Machine-learning estimates, not calculations

| Compound | Space group | Case | Theory | Result |
|---|---|---|---|---|
| Hf0.5Zr0.5O2 in hafnia's polar orthorhombic form, with Hf and Zr in alternate (001) planes | - | As on Zr's site next to Ti on Zr's site | estimated HSE06 | pair binding energy for a Fermi level at the host's own trapped hole's level 0.25 eV |
| m-HfO2 | - | single W atom replacing Hf adjacent to a single Cu interstitial | surrogate HSE06 | binding energy (positive if they attract) (between neutral defects) 0.96 eV |
| 2H-WS2 | P63/mmc | Al on W's site next to Se on S's site | ML-HSE06 | complex binding energy for total charge -3 -0.07 eV |
| 4H-SiC | - | N_Si-F_i complex | surrogate HSE06 | binding energy of the complex formed via N_Si(+1) + F_i(-1) → N_Si–F_i(0) 1.57 eV |
| wurtzite AlN | P63mc | C at a N site paired with a Cr atom at an interstitial site | ML-predicted HSE06 | binding energy when E_F lies at the conduction band's bottom 0.34 eV |
| rutile TiO2 | P42/mnm | substitutional Ga on the Ti sublattice paired with Sr in place of one Ti atom | ML-predicted HSE06 | binding energy associated with Ga_Ti(0) + Sr_Ti(0) → Ga_Ti–Sr_Ti(0) 0.64 eV |
| zinc-blende InP | - | substitutional P on the In site as a nearest neighbour of the As-on-In substitution | ML-HSE06 | fixed-charge binding energy for As_In(+1) + P_In(+2) → As_In–P_In(+3) -0.24 eV |
| tetragonal SrTiO3 | - | Be_Ti substitution next to a Br atom occupying an O site | surrogate HSE06 | binding energy for all-neutral constituents 3.49 eV |